Neural-network predictions for real and hypothetical materials.

compound; symmetry; case; theory; remark; result
sillenite Bi12GeO20(100) on SiC(110) [F-43m]; -; -; ML-r2SCAN+rVV10; this method failed a lab check; work of interfacial separation 2.27 J/m^2
bilayer SbI3; -; -; ML-r2SCAN+rVV10; this method failed a lab check; interlayer separation energy 0.192 J/m^2
NaCaMo2(HPO4)2(PO4); C2/c; at T = 300 K; ML-r2SCAN+U; -; lattice thermal conductivity without isotope scattering 2.07 W/mK
Y6Ni2Sn; Immm; -; ML-DFT-r2SCAN; -; plasma energy ħω_p 1.54 eV
body-centered tetragonal In(110)/tetragonal Ca4Sb2O(001) interface; -; -; ML-r2SCAN+rVV10 with HSE06 band edges; this method failed a lab check; n-SBH 0.69 eV
amorphous Al73Hf27 oxynitride with 33% N; -; -; ML-DFT-r2SCAN; a learned potential made the glass; zero-frequency dielectric constant 12.7
VPt2/Ge(111); -; -; ML-DFT-r2SCAN; -; interface energy per unit area 0.45 J/m^2
Sr2GaSiP; P21/m; point defect O_P; ML-DFT-HSE06; further charges may be stable; E(+/0) - E_VBM 0.42 eV
glassy Si21.1Al9.2Ti8.1O40.7N21; -; -; ML-DFT-r2SCAN; a learned potential made the glass; ΔE_f -2.29 eV per atom
glassy Al-Si-P-O (cation ratio Al:Si:P = 53:25:22); -; -; ML-r2SCAN with HSE06's shift; "a learned potential made the glass; this method failed a lab check"; estimated optical band gap E_g from the Tauc plot 6.67 eV
Cu7Se4; P-43m; (100) surface; ML-DFT-r2SCAN; -; work function φ 5.21 eV
PdZn; Pm-3m; (210) surface; ML-DFT-r2SCAN; -; E_surf 1.58 J/m^2
SrPr2Sc2O7; I4/mmm; -; ML-DFT-r2SCAN; -; m_h 1.98 m₀
SrSc2S4; Pnma; point defect N_S, Δμ at the growth limit of lowest defect ΔH_f; ML-r2SCAN with HSE06 band edges; further charges may be stable; ΔH_f (E_F = E_VBM + E_g/2) 1.65 eV
tetragonal AlInAs2(001) [zincblende (100)] on anti-Ruddlesden–Popper Ca4Bi2O(001); -; -; ML-r2SCAN+rVV10 with HSE06 band edges; -; valence-band edge of the film above that of the substrate -0.87 eV
Pd2Ge/AlAs(001); -; -; ML-DFT-r2SCAN; -; interface energy per unit area 0.86 J/m^2
TiSi/Al2O3, interfacial oxygen 2 nm⁻²; -; -; ML-DFT-r2SCAN; a learned potential made the glass; W_sep (unrelaxed) 2.24 J/m^2
In4S3Cl3; P-31m; -; ML-r2SCAN+rVV10; -; estimated band gap E_g 1.99 eV
Ta(110)–MoO3(100) interface; -; -; ML-r2SCAN+rVV10 with HSE06 band edges; -; n-SBH 0.34 eV
AlIr2; Pnma; -; ML-DFT-r2SCAN; -; E_f -0.56 eV per atom
C17H13NO3; P4/m; -; ML-r2SCAN+rVV10; -; modulus of elasticity in shear 5.1 GPa
BaGeSiS4; P21/m; point defect K_Ba; ML-r2SCAN+rVV10 with HSE06 band edges; further charges may be stable; E(0/-) - E_VBM 0.77 eV
HgAl2O4; P21/c; -; ML-DFT-HSE06; -; high-frequency dielectric constant 3.26
amorphous Al82Na18 oxide; -; -; ML-r2SCAN+rVV10; a learned potential made the glass; Young modulus 122 GPa
Ba2VMoS6N; C2/c; -; ML-r2SCAN+rVV10; without LO-TO splitting; highest Γ-point phonon frequency 1024 cm-1
Bi2CuSbO6; P21/c; point defect Sn_Bi, Δμ at the growth limit of lowest defect ΔH_f; ML-r2SCAN with HSE06 band edges; further charges may be stable; ΔH_f (E_F = E_VBM + E_g/2) 1.66 eV
La4Fe3B6; C2/m; (001) surface plane; ML-DFT-r2SCAN; -; work function φ 2.77 eV
LaYGe2BrNO10; P-1; -; ML-DFT-r2SCAN; -; average electron effective mass 8.8 m₀
SrNi10P6; Pnma; -; ML-DFT-r2SCAN; -; compression modulus 168 GPa
Mg2Ru5B4; Pbam; (010) surface; ML-r2SCAN+rVV10; -; work function φ 3.93 eV
Zr3PdS2; P-3m1; -; ML-DFT-r2SCAN; -; E_f -1.34 eV per atom
La6Y3Al10Se3Cl3O33; Cc; Cl and O on each other's sites, charge: 0; ML-DFT-r2SCAN; -; formation energy of a close antisite pair 2.40 eV